Zr29N35 (space group P-1) by ML-OFR2 -> cell volume per atom 12 Å3/atom
Mo20Fe9Zr3 (space group P2/m) by ML-r2SCAN -> cell volume per atom 15 Å3/atom